glassy lanthanum titanium boron hafnium oxide (Ti/(La+Ti+B+Hf) = 0.23, B/(La+Ti+B+Hf) = 0.21, Hf/(La+Ti+B+Hf) = 0.11) by ML-r2SCAN+rVV10 (remark: a learned potential made the glass) -> formation energy per atom (E$_{form}$) -3.48 eV per atom